This document contains no calculations or measurements, only machine-learned estimates of what each named method would give. Some random noise has been added.

In ML-predicted HSE06, the association energy (energy released on pairing, with all species neutral) associated with the defect formed when a single W vacancy captures a single Ta adatom in monolayer WS2 is 7.5 eV.
Note that the ML-predicted HSE06 pair binding energy (energy of the isolated neutral defects minus that of the neutral pair) for the Fe adatom immediately neighbouring the N adatom in monolayer MoS2 is about 3.0 eV.
Q: What is the ML-predicted HSE06 neutral complex binding energy for one Ag atom in place of a host W atom and Bi at a site normally held by Se on neighbouring sites in WSe2 (P63/mmc)? A: 0.95 eV.
[ML-predicted HSE06] The defect binding energy (pair and separate parts all uncharged, positive means bound) for the P-on-Se substitution adjacent to a single Br atom replacing Se in ZnSe is about 2.3 eV.
For a system consisting of the first-neighbour pair formed by the Mo_In substitutional defect and a single Ru interstitial in In0.5Ga0.5As, with In and Ga in alternate (001) planes (the real alloy is mostly random), the ML-predicted HSE06 defect binding energy (pair and separate parts all uncharged, positive means bound) is about 1.5 eV.
